Estimated by a model fitted to DFT

rhombohedral NaInS₂(10-11) covered by TiSi₂(111) [Fddd] by ML-predicted r2SCAN+rVV10 (remark: this method failed a lab check: work of separation) -> work of separation (WoS) 0.55 J/m2